Values estimated by a neural network for known or invented materials (not simulated directly):

| Crystal | Theory | Remark | Result |
|---|---|---|---|
| junction between KTaₓNb₁₋ₓO₃ (x = 0.5) and LaAlₓGa₁₋ₓO₃ (x = 0.5) on a (001) SrTiO₃ substrate | an ML model of a dielectric-dependent hybrid + SOC | this method failed a lab check | CBM of LaAl₀.₅Ga₀.₅O₃ relative to KTa₀.₅Nb₀.₅O₃ 2.4 eV |
| PbHfO3/SrZrO3 on Sr0.5Pb0.5HfO3(001) | an ML model of a dielectric-dependent hybrid + SOC | this method failed a lab check | CBM of SrZrO₃ relative to PbHfO₃ 1.2 eV |
| junction between SrZrₓTi₁₋ₓO₃ (x = 0.5) and BaTiO₃ on a (001) Ba₀.₅Ca₀.₅HfO₃ substrate | an ML model of a dielectric-dependent hybrid + SOC | this method failed a lab check | CBM of BaTiO₃ relative to SrZr₀.₅Ti₀.₅O₃ -0.9 eV |
| junction between BiScO₃ and PbSnO₃ on a (001) LaGa₀.₅Sc₀.₅O₃ substrate | an ML model of a dielectric-dependent hybrid + SOC | this method failed a lab check | CBM of PbSnO₃ relative to BiScO₃ -0.6 eV |
| junction between β-(AlₓGa₁₋ₓ)₂O₃ (x = 0.375) and β-(AlₓGa₁₋ₓ)₂O₃ (x = 0.75) on a (−201) β-Ga₂O₃ substrate | an ML model of a dielectric-dependent hybrid + SOC | this method failed a lab check | CBM of β-Al₁.₅Ga₀.₅O₃ relative to β-Al₀.₇₅Ga₁.₂₅O₃ 0.6 eV |
| junction between SrTiO₃ and KₓNa₁₋ₓTaO₃ (x = 0.5) on a (001) KSbO₃ substrate | an ML model of a dielectric-dependent hybrid + SOC | this method failed a lab check | CBM of K₀.₅Na₀.₅TaO₃ relative to SrTiO₃ 0.1 eV |
| Ba0.5Sr0.5HfO3/SrTi0.75Ge0.25O3 on LaIn0.25Y0.75O3(001) | an ML model of a dielectric-dependent hybrid + SOC | this method failed a lab check | CBM of SrTi₀.₇₅Ge₀.₂₅O₃ relative to Ba₀.₅Sr₀.₅HfO₃ -2.0 eV |
| junction between β-(AlₓGa₁₋ₓ)₂O₃ (x = 0.75) and β-Al₀.₇₅In₀.₅Ga₀.₇₅O₃ on a (010) β-In₀.₂₅Ga₁.₇₅O₃ substrate | an ML model of a dielectric-dependent hybrid + SOC | this method failed a lab check | CBM of β-Al₀.₇₅In₀.₅Ga₀.₇₅O₃ relative to β-Al₁.₅Ga₀.₅O₃ -1.4 eV |
| junction between β-Al₁.₂₅In₀.₂₅Ga₀.₅O₃ and β-(InₓGa₁₋ₓ)₂O₃ (x = 0.125) on a (−201) β-Al₀.₇₅In₀.₅Ga₀.₇₅O₃ substrate | an ML model of a dielectric-dependent hybrid + SOC | this method failed a lab check | CBM of β-In₀.₂₅Ga₁.₇₅O₃ relative to β-Al₁.₂₅In₀.₂₅Ga₀.₅O₃ -0.7 eV |
| junction between SrHfₓTi₁₋ₓO₃ (x = 0.25) and PbZrO₃ on a (001) Ba₀.₅Sr₀.₅Zr₀.₂₅Ti₀.₇₅O₃ substrate | an ML model of a dielectric-dependent hybrid + SOC | this method failed a lab check | CBM of PbZrO₃ relative to SrHf₀.₂₅Ti₀.₇₅O₃ 0.5 eV |
| junction between PbTiO₃ and LaScO₃ on a (001) KTaO₃ substrate | an ML model of a dielectric-dependent hybrid + SOC | this method failed a lab check | CBM of LaScO₃ relative to PbTiO₃ 2.8 eV |
| junction between β-Al₁.₂₅In₀.₅Ga₀.₂₅O₃ and β-Al₀.₂₅In₀.₂₅Ga₁.₅O₃ on a (010) β-Ga₂O₃ substrate | an ML model of a dielectric-dependent hybrid + SOC | this method failed a lab check | CBM of β-Al₀.₂₅In₀.₂₅Ga₁.₅O₃ relative to β-Al₁.₂₅In₀.₅Ga₀.₂₅O₃ -0.4 eV |
| junction between β-AlInₓGa₁₋ₓO₃ (x = 0.25) and β-AlInₓGa₁₋ₓO₃ (x = 0.5) on a (−201) β-Al₀.₇₅In₀.₂₅GaO₃ substrate | an ML model of a dielectric-dependent hybrid + SOC | this method failed a lab check | CBM of β-AlIn₀.₅Ga₀.₅O₃ relative to β-AlIn₀.₂₅Ga₀.₇₅O₃ -0.3 eV |
| junction between KₓAg₁₋ₓNbO₃ (x = 0.5) and AgTaO₃ on a (001) PrScO₃ substrate | an ML model of a dielectric-dependent hybrid + SOC | this method failed a lab check | CBM of AgTaO₃ relative to K₀.₅Ag₀.₅NbO₃ 0.7 eV |
| junction between β-(AlₓGa₁₋ₓ)₂O₃ (x = 0.125) and β-Al₀.₂₅In₀.₅Ga₁.₂₅O₃ on a (001) β-Ga₂O₃ substrate | an ML model of a dielectric-dependent hybrid + SOC | this method failed a lab check | CBM of β-Al₀.₂₅In₀.₅Ga₁.₂₅O₃ relative to β-Al₀.₂₅Ga₁.₇₅O₃ -0.4 eV |
| β-Al0.5Ga1.5O3/β-Al0.5In0.25Ga1.25O3 on β-Al0.5Ga1.5O3(−201) | an ML model of a dielectric-dependent hybrid + SOC | this method failed a lab check | CBM of β-Al₀.₅In₀.₂₅Ga₁.₂₅O₃ relative to β-Al₀.₅Ga₁.₅O₃ -0.1 eV |
| YScO3/SrZrO3 on KTaO3(001) | an ML model of a dielectric-dependent hybrid + SOC | this method failed a lab check | CBM of SrZrO₃ relative to YScO₃ -1.2 eV |
| BiYO3/Na0.5Ag0.5NbO3 on NdGaO3(001) | an ML model of a dielectric-dependent hybrid + SOC | this method failed a lab check | CBM of Na₀.₅Ag₀.₅NbO₃ relative to BiYO₃ -1.6 eV |
| junction between β-Al₀.₇₅In₀.₅Ga₀.₇₅O₃ and β-Ga₂O₃ on a (001) β-Al₀.₂₅Ga₁.₇₅O₃ substrate | an ML model of a dielectric-dependent hybrid + SOC | this method failed a lab check | CBM of β-Ga₂O₃ relative to β-Al₀.₇₅In₀.₅Ga₀.₇₅O₃ 0.0 eV |
| junction between AgTaO₃ and KₓAg₁₋ₓTaO₃ (x = 0.5) on a (001) KTaO₃ substrate | an ML model of a dielectric-dependent hybrid + SOC | this method failed a lab check | CBM of K₀.₅Ag₀.₅TaO₃ relative to AgTaO₃ 0.0 eV |
| junction between SrHfₓSn₁₋ₓO₃ (x = 0.5) and SrₓPb₁₋ₓHfO₃ (x = 0.5) on a (001) Sr₀.₅Pb₀.₅Zr₀.₂₅Ti₀.₇₅O₃ substrate | an ML model of a dielectric-dependent hybrid + SOC | this method failed a lab check | CBM of Sr₀.₅Pb₀.₅HfO₃ relative to SrHf₀.₅Sn₀.₅O₃ -1.4 eV |
| junction between β-AlₓIn₁₋ₓGaO₃ (x = 0.5) and β-Al₁.₂₅In₀.₅Ga₀.₂₅O₃ on a (010) β-AlGaO₃ substrate | an ML model of a dielectric-dependent hybrid + SOC | this method failed a lab check | CBM of β-Al₁.₂₅In₀.₅Ga₀.₂₅O₃ relative to β-Al₀.₅In₀.₅GaO₃ 0.5 eV |
| Ba0.5Sr0.5TiO3/AgTaO3 on Ba0.5Sr0.5TiO3(001) | an ML model of a dielectric-dependent hybrid + SOC | this method failed a lab check | CBM of AgTaO₃ relative to Ba₀.₅Sr₀.₅TiO₃ 0.3 eV |
| SrZr0.25Hf0.75O3/KTaO3 on PbHfO3(001) | an ML model of a dielectric-dependent hybrid + SOC | this method failed a lab check | CBM of KTaO₃ relative to SrZr₀.₂₅Hf₀.₇₅O₃ -2.2 eV |
| junction between β-Al₀.₅In₀.₂₅Ga₁.₂₅O₃ and β-(AlₓGa₁₋ₓ)₂O₃ (x = 0.75) on a (010) β-In₀.₂₅Ga₁.₇₅O₃ substrate | an ML model of a dielectric-dependent hybrid + SOC | this method failed a lab check | CBM of β-Al₁.₅Ga₀.₅O₃ relative to β-Al₀.₅In₀.₂₅Ga₁.₂₅O₃ 1.1 eV |
| junction between β-Al₀.₂₅In₀.₂₅Ga₁.₅O₃ and β-ScGaO₃ on a (010) β-Al₀.₇₅In₀.₅Ga₀.₇₅O₃ substrate | an ML model of a dielectric-dependent hybrid + SOC | this method failed a lab check | CBM of β-ScGaO₃ relative to β-Al₀.₂₅In₀.₂₅Ga₁.₅O₃ 1.1 eV |
| junction between LaAlₓSc₁₋ₓO₃ (x = 0.75) and KTaO₃ on a (001) KTaO₃ substrate | an ML model of a dielectric-dependent hybrid + SOC | this method failed a lab check | CBM of KTaO₃ relative to LaAl₀.₇₅Sc₀.₂₅O₃ -2.3 eV |
| junction between LaₓY₁₋ₓInO₃ (x = 0.5) and LaScO₃ on a (001) BaSn₀.₂₅Ti₀.₇₅O₃ substrate | an ML model of a dielectric-dependent hybrid + SOC | this method failed a lab check | CBM of LaScO₃ relative to La₀.₅Y₀.₅InO₃ 1.2 eV |
| NaTa0.25Nb0.75O3/LaAl0.5Y0.5O3 on SrTiO3(001) | an ML model of a dielectric-dependent hybrid + SOC | this method failed a lab check | CBM of LaAl₀.₅Y₀.₅O₃ relative to NaTa₀.₂₅Nb₀.₇₅O₃ 3.3 eV |
| junction between β-(AlₓGa₁₋ₓ)₂O₃ (x = 0.625) and β-(AlₓGa₁₋ₓ)₂O₃ (x = 0.375) on a (001) β-Al₁.₅Ga₀.₅O₃ substrate | an ML model of a dielectric-dependent hybrid + SOC | this method failed a lab check | CBM of β-Al₀.₇₅Ga₁.₂₅O₃ relative to β-Al₁.₂₅Ga₀.₇₅O₃ -0.5 eV |
| BiAl0.75Sc0.25O3/BaTiO3 on PbGe0.75Zr0.25O3(001) | an ML model of a dielectric-dependent hybrid + SOC | this method failed a lab check | CBM of BaTiO₃ relative to BiAl₀.₇₅Sc₀.₂₅O₃ -0.5 eV |
| junction between CaSnₓGe₁₋ₓO₃ (x = 0.5) and KTaO₃ on a (001) NaNbO₃ substrate | an ML model of a dielectric-dependent hybrid + SOC | this method failed a lab check | CBM of KTaO₃ relative to CaSn₀.₅Ge₀.₅O₃ -0.7 eV |